Within ML-HSE06 + spin-orbit coupling, the In0.625Al0.0625Ga0.3125As/In0.8125Al0.1875As0.625P0.375 interface, pseudomorphic on GaSb(001) (remark: this method failed a lab check) is found to have a hole barrier from the first layer into the second of 0.20 eV.
In0.75Ga0.25P/AlAs0.875Sb0.125 on InP(001) was studied in ML-HSE06 + spin-orbit coupling (remark: this method failed a lab check), where its hole barrier from the first layer into the second equals -0.12 eV.
Within ML-HSE06 + spin-orbit coupling, the Si1−xGex (x = 0.90625)/GaAs1−xPx (x = 0.9375) interface, pseudomorphic on Ge(110) (remark: this method failed a lab check) is found to have a hole barrier from the first layer into the second of 0.82 eV.
the Si1−xGex (x = 0.65625)/Si1−xGex (x = 0.25) interface, pseudomorphic on Si(001) was studied in ML-HSE06 + spin-orbit coupling (remark: this method failed a lab check), where its hole barrier from the first layer into the second equals 0.43 eV.